| compound | functional | remark | electron barrier [eV] |
|---|---|---|---|
| diamond (001) covered by YIn3 | ML-r²SCAN with HSE06 band edges | this method failed a lab check | 4.34 |
| Si (110) covered by RhBi2 | ML-r²SCAN with HSE06 band edges | this method failed a lab check | 0.62 |
| α-Ga2O3 (0001) covered by CaAu5 | ML-r²SCAN with HSE06 band edges | this method failed a lab check | 0.80 |
| WB on CdZnTe2(110) | ML-r²SCAN with HSE06 band edges | this method failed a lab check | 0.43 |